Estimated by a model fitted to DFT

[ML-r2SCAN] zinc-blende CdTe, Ta in interstitial configuration, q = +2: migration barrier = 1.23 eV